Machine-learning estimates for real and hypothetical materials

We ran ML-r2SCAN+rVV10 on the Fm-3m BaTe(100)/P4_2/nmc HfO2(001) interface (remark: this method failed a lab check) and found that its work per unit area to separate the interface into two free surfaces is 0.6 J m⁻².